Estimated by a model fitted to DFT

[surrogate HSE06] wurtzite BeO in P63mc, nearest-neighbor pair of Re in place of one Be atom and Li in place of one Be atom: charge-neutral pair binding energy = 6.2 eV
[surrogate HSE06] molybdenite (MoS2) in P63/mmc, Cu_Mo-Ta_Mo pair: energy released by the reaction Cu_Mo(0) + Ta_Mo(-1) → Cu_Mo–Ta_Mo(-1) = 0.12 eV
[ML-HSE06] sphalerite ZnSe, nearest-neighbor pair of a P atom occupying a Se site and F in place of one Se atom: pair binding energy (F_Se(+1) + P_Se(-1) → F_Se–P_Se(0)) = 0.57 eV
[ML-predicted HSE06] diamond cubic Si in Fd-3m, nearest-neighbour configuration of the Si monovacancy and Al occupying one Si site: neutral-state association energy = 1.76 eV